Y10TaZnAgAu5 in Cm
functional: ML-r²SCAN
elastic constant C12: 56 GPa

ScNiGa5 in P4/mmm
functional: ML-r²SCAN
elastic constant C12: 41 GPa

Cs2AgVS4 in No. 58
functional: ML-r²SCAN
elastic constant C12: 12 GPa

CaGa9Si2AgRh in Amm2
functional: ML-r²SCAN
elastic constant C12: 58 GPa

Fe7Pd3 in No. 123
functional: ML-r2SCAN+rVV10
elastic constant C12: 151 GPa

Rb2Ti3Tl2F16 in No. 8
functional: ML-r²SCAN
elastic constant C12: 19 GPa

Cd5TeS4 in P3m1
functional: ML-r2SCAN+rVV10
elastic constant C12: 50 GPa

Zr3Tc2Pd in No. 123
functional: ML-r²SCAN
elastic constant C12: 109 GPa

Sr2CoCuN in No. 123
functional: ML-r²SCAN
elastic constant C12: 22 GPa

PuBa2S3 in No. 164
functional: ML-r²SCAN
elastic constant C12: 30 GPa

Y2ScHfAs4 in No. 10
functional: ML-r²SCAN
elastic constant C12: 47 GPa

La2IrGa2 in No. 12
functional: ML-r²SCAN
elastic constant C12: 56 GPa